Properties predicted by machine learning (not first-principles results).

amorphous Al54Sn37Ga9 oxide; ML-r2SCAN+rVV10 (remark: a learned potential made the glass); formation energy -2.48 eV/atom
amorphous Al₃₆.₄Ca₃.₈Si₂.₆O₄₄.₆N₁₂.₆; ML-r2SCAN+rVV10 (remark: a learned potential made the glass); formation energy -2.77 eV/atom
amorphous Bi₂₉.₁Mg₁₃.₇O₅₇.₃; ML-r2SCAN+rVV10 (remark: a learned potential made the glass); formation energy -1.69 eV/atom
amorphous C68In32 at 2.826 g/cm³; ML-r2SCAN+rVV10 (remark: a learned potential made the glass); formation energy 0.41 eV/atom
amorphous In62Ti20Ni18 oxide; ML-r2SCAN+rVV10 (remark: a learned potential made the glass); formation energy -2.12 eV/atom
amorphous Mg₄₇.₈Ti₁.₅O₅₀.₇; ML-r2SCAN+rVV10 (remark: a learned potential made the glass); formation energy -2.83 eV/atom
amorphous B65Si35 oxynitride with 16% N; ML-r2SCAN+rVV10 (remark: a learned potential made the glass); formation energy -2.36 eV/atom
amorphous Si₂₁.₉La₁₁.₁Al₈.₃O₃₀.₅N₂₈.₂; ML-r2SCAN+rVV10 (remark: a learned potential made the glass); formation energy -2.31 eV/atom